Estimates for ideal, clean interfaces

{"compound": "monoclinic AlNbO4(001)/orthorhombic YCuS2(100) interface", "method": "ML-r²SCAN+rVV10", "work of separation per unit area [J m-2]": 0.64}
{"compound": "rhombohedral LaAlO3(10-14)/rhombohedral BiAlO3(11-20) interface", "method": "ML-r²SCAN+rVV10", "work of separation per unit area [J m-2]": 3.51}
{"compound": "Pm-3m YB6(111) on P63/mmc Pt2Si3(0001)", "method": "ML-r²SCAN+rVV10", "work of separation per unit area [J m-2]": 2.06}
{"compound": "hexagonal Ru(10-10)/MAX-phase Ti2AlN(0001) interface", "method": "ML-r²SCAN+rVV10", "work of separation per unit area [J m-2]": 6.21}
{"compound": "bcc Mo(100)/D0a TaNi3(010) interface", "method": "ML-r²SCAN+rVV10", "work of separation per unit area [J m-2]": 4.87}
{"compound": "cubic KCl(110)/rhombohedral RbNdS2(10-14) interface", "method": "ML-r²SCAN+rVV10", "work of separation per unit area [J m-2]": 0.36}
{"compound": "rhombohedral Bi(0001)/cubic TaN(100) interface", "method": "ML-r²SCAN+rVV10", "work of separation per unit area [J m-2]": 0.82}
{"compound": "Fd-3m Y2Ti2O7(110) on Fm-3m NaBr(110)", "method": "ML-r²SCAN+rVV10", "work of separation per unit area [J m-2]": 0.48}
{"compound": "body-centered tetragonal In(001)/β-ThCl4(001) interface", "method": "ML-r²SCAN+rVV10", "remark": "this method failed a lab check: work of separation", "work of separation per unit area [J m-2]": 0.27}
{"compound": "hexagonal Re(10-10)/D03 LaMg3(111) interface", "method": "ML-r²SCAN+rVV10", "work of separation per unit area [J m-2]": 3.4}
{"compound": "Zr(0001)–N-ended Ta2N(0001) (ε-Fe2N structure) interface", "method": "ML-r²SCAN+rVV10", "remark": "this method has passed no lab check, and failed one on pairs that react", "interface separation energy [J m-2]": 4.64}
{"compound": "β-TeO3(01-12)/rhombohedral CuInO2(11-20) interface", "method": "ML-r²SCAN+rVV10", "work of separation per unit area [J m-2]": 1.64}
{"compound": "Fm-3m Co(110) on I-4 Zr3Te(100)", "method": "ML-r²SCAN+rVV10", "work of separation per unit area [J m-2]": 3.41}
{"compound": "cubic ZrRh3(100)/hexagonal Ru(0001) interface", "method": "ML-r²SCAN+rVV10", "work of separation per unit area [J m-2]": 4.77}
{"compound": "hexagonal TaSi2(0001)/ε-ZnO2H2(010) interface", "method": "ML-r²SCAN+rVV10", "remark": "this method failed a lab check: work of separation", "work of separation per unit area [J m-2]": 1.75}
{"compound": "orthorhombic BaAu2P4(001)/orthorhombic Na2PtO2(001) interface", "method": "ML-r²SCAN+rVV10", "work of separation per unit area [J m-2]": 0.71}
{"compound": "orthorhombic VB(010)/orthorhombic Ag2GeS3(100) interface", "method": "ML-r²SCAN+rVV10", "remark": "this method failed a lab check: work of separation", "work of separation per unit area [J m-2]": 2.56}
{"compound": "P63/mmc NiSb(10-10) on Cmcm HfGe2(001)", "method": "ML-r²SCAN+rVV10", "work of separation per unit area [J m-2]": 1.3}
{"compound": "P212121 BaSiO3(001) on Fm-3m Rb2O(111)", "method": "ML-r²SCAN+rVV10", "work of separation per unit area [J m-2]": 0.39}
{"compound": "hexagonal Tb(10-10)/TaN(11-20) (P-6m2) interface", "method": "ML-r²SCAN+rVV10", "work of separation per unit area [J m-2]": 3.6}
{"compound": "cubic YZn(100)/hexagonal Re(10-11) interface", "method": "ML-r²SCAN+rVV10", "work of separation per unit area [J m-2]": 3.96}
{"compound": "trigonal Co2AlSi2(0001)/tetragonal MnGa(001) interface", "method": "ML-r²SCAN+rVV10", "work of separation per unit area [J m-2]": 3.54}
{"compound": "C2/c SrAl4O7(100) on Fdd2 PtF4(010)", "method": "ML-r²SCAN+rVV10", "work of separation per unit area [J m-2]": 1.32}
{"compound": "cubic AuZn(100)/L21 Co2FeAl(110) interface", "method": "ML-r²SCAN+rVV10", "work of separation per unit area [J m-2]": 3.07}
{"compound": "cubic Ir(100)/orthorhombic Y3Ge4(001) interface", "method": "ML-r²SCAN+rVV10", "work of separation per unit area [J m-2]": 4.3}
{"compound": "tetragonal Ti2N(210)/rhombohedral PdCoO2(01-12) interface", "method": "ML-r²SCAN+rVV10", "work of separation per unit area [J m-2]": 3.89}
{"compound": "cubic SrPd2(110)/cubic ScAl3(110) interface", "method": "ML-r²SCAN+rVV10", "work of separation per unit area [J m-2]": 3.28}
{"compound": "F-43m CuBr(110) on F-43m BeS(110)", "method": "ML-r²SCAN+rVV10", "work of separation per unit area [J m-2]": 0.19}
{"compound": "tetragonal Zr9S2(001)/HfO2(001) (Pbca) interface", "method": "ML-r²SCAN+rVV10", "remark": "this method failed a lab check: work of separation", "work of separation per unit area [J m-2]": 2.56}
{"compound": "Hf(0001)–LaGaO3(120) (orthorhombic perovskite structure) interface", "method": "ML-r²SCAN+rVV10", "remark": "this method failed a lab check: a work of adhesion's change between two substrates", "interface separation energy [J m-2]": 2.94}
{"compound": "AlB2-type YSi2(10-10)/cubic ZrRu(110) interface", "method": "ML-r²SCAN+rVV10", "work of separation per unit area [J m-2]": 3.14}
{"compound": "TaN(11-20) (P-6m2)/cubic HfO2(110) interface", "method": "ML-r²SCAN+rVV10", "remark": "this method failed a lab check: work of separation", "work of separation per unit area [J m-2]": 3.07}